{"formula": "amorphous Al47Sr38Si15 oxide", "xc": "ML-r²SCAN", "remark": "a learned potential made the glass", "energy of formation per atom [eV per atom]": -3.19}
{"formula": "CaAl2Se4", "sg": "I-4, no. 82", "xc": "ML-r²SCAN+rVV10", "modulus of elasticity in shear [GPa]": 12.1}
{"formula": "KCu(SO4)2", "sg": "P-1, no. 2", "xc": "ML-r²SCAN", "effective mass of holes [m_e]": 6.2}
{"formula": "a-ZrO2 with a crystalline Cd metal gate", "xc": "ML-r²SCAN", "remark": "a learned potential made the glass; this method failed a lab check", "effective gate work function φm,eff [eV]": 3.89}
{"formula": "C12H22Sn2", "sg": "P21/c, no. 14", "xc": "ML-r²SCAN+rVV10", "estimated band gap [eV]": 3.51}
{"formula": "ZnZrNb2O8", "sg": "P2, no. 3", "case": "N at the O position", "xc": "ML-DD-RSH-CAM", "remark": "further charges may be stable", "ε(0/-) − Ev [eV]": 2.79}
{"formula": "amorphous As17Sb8S59Te16", "xc": "an ML model of a learned potential", "density [g cm⁻³]": 3.63}
{"formula": "La4ScZn3Ga6Pt3", "sg": "P4/nmm, no. 129", "xc": "ML-r²SCAN", "estimated band gap [eV]": 0.00}
{"formula": "Ga2TiO5", "sg": "C2/c, no. 15", "xc": "ML-r²SCAN", "high-frequency dielectric constant": 4.98}
{"formula": "CaCdSe2", "sg": "P63/mmc, no. 194", "xc": "ML-evGW0", "estimated band gap [eV]": 2.83}
{"formula": "CdS0.4375Se0.5625/Al0.0625Ga0.9375As0.75P0.25 heterojunction, coherently strained to (001)-oriented InP", "xc": "ML-HSE06+SOC", "remark": "this method failed a lab check", "Ev(first layer) - Ev(second layer) [eV]": -1.01}
{"formula": "Sr3Ca2MgSi3S12", "sg": "Ama2, no. 40", "xc": "ML-r²SCAN+rVV10", "remark": "without LO-TO splitting", "highest-frequency Γ mode without LO–TO splitting [cm⁻¹]": 579}